Estimates for ideal, clean interfaces

Calculations on orthorhombic Nb5B6(010) on a cubic MgAu(111) substrate with surrogate r²SCAN+rVV10 yield a W_sep of 3.01 J/m^2.
Calculations on cubic NiAl(110) on a hexagonal InN(11-20) substrate with surrogate r²SCAN+rVV10 (remark: this method failed a lab check: work of separation) yield a W_sep of 2.07 J/m^2.
With surrogate r²SCAN+rVV10, we obtain for orthorhombic VB(010) on a cubic BaNbO3(111) substrate a W_sep of 3.05 J/m^2.
With surrogate r²SCAN+rVV10, we obtain for P63mc Ru7B3(0001) on Fm-3m NiSi2(111) a W_sep of 4.54 J/m^2.